{"formula": "amorphous Sb46Ge8Te46", "xc": "ML-r2SCAN+rVV10", "remark": "a learned potential made the glass", "Young's modulus [GPa]": 23.3}
{"formula": "ZrNi3(0001) covered by Ti5Te4(100)", "xc": "ML-r2SCAN+rVV10", "remark": "this method failed a lab check", "work of separation [J/m²]": 1.76}
{"formula": "Ga2Al2As2O9", "sg": "Pbam", "case": "Mg on Al's site", "xc": "ML-r2SCAN with HSE06 band edges", "remark": "further charges may be stable", "transition level above valence band (0/-1) [eV]": 1.35}
{"formula": "Hf3Sn3Pd4Pt2", "sg": "Pmm2, No. 25", "case": "(120) facet", "xc": "ML-r2SCAN meta-GGA", "work function [eV]": 4.30}